Estimated by a model fitted to DFT

SrS<sub>2</sub>(112)/Zn<sub>2</sub>V<sub>2</sub>O<sub>7</sub>(110) stack / ML-predicted r²SCAN+rVV10 / work of separation 0.97 J/m²
C2 Ni5Ge3(110) on P63/mmc Hf(0001) / ML-predicted r²SCAN+rVV10 / work of separation 4.2 J/m²
Li<sub>3</sub>P(10-10)/MgI<sub>2</sub>(0001) stack / ML-predicted r²SCAN+rVV10 / work of separation 0.18 J/m²
MgAu(110)/TiAl(101) stack / ML-predicted r²SCAN+rVV10 / work of separation 2.38 J/m²
P6/mmm NbB2(10-11) on Fm-3m PbSe(110) / ML-predicted r²SCAN+rVV10 (remark: this method failed a lab check: work of separation) / work of separation 1.14 J/m²
Fd-3m Bi2Ru2O7(110) on Fm-3m Cu(110) / ML-predicted r²SCAN+rVV10 / work of separation 2.21 J/m²
WN(0001)/SrAu<sub>2</sub>O<sub>4</sub>(110) stack / ML-predicted r²SCAN+rVV10 (remark: this method failed a lab check: work of separation) / work of separation 4.73 J/m²
SrH<sub>2</sub>(001)/YCuS<sub>2</sub>(100) stack / ML-predicted r²SCAN+rVV10 / work of separation 1.05 J/m²
Ti-terminated CaTiO<sub>3</sub>(010) covered by Cu(111) / ML-predicted r²SCAN+rVV10 (remark: this method failed a lab check: a work of adhesion's change between two substrates) / work of separation 1.13 J/m²
BaPd(010)/NdCd(100) stack / ML-predicted r²SCAN+rVV10 / work of separation 1.22 J/m²
MoP(10-10)/W<sub>2</sub>C(010) stack / ML-predicted r²SCAN+rVV10 / work of separation 4.1 J/m²
Nb-terminated Nb<sub>2</sub>AlC(0001) covered by Ru(0001) / ML-predicted r²SCAN+rVV10 (remark: this method has passed no lab check, and failed one on pairs that react) / work of separation 5.87 J/m²